ML estimates.

According to ML-DFT (r2SCAN), a pair of Sb_Si and Si_Sb antisite defects in tetragonal Nb₅Si₂Sb in I4/mcm, tetragonal (charge: 0) has an energy required to interchange two atoms on nearby lattice sites of 1.64 eV. According to ML-DFT (r2SCAN), a pair of Al_Y and Y_Al antisite defects in tetragonal Ba₃YAl₂BiO₉ in I4̄m2, tetragonal (charge: 0) has an energy required to interchange two atoms on nearby lattice sites of 2.29 eV.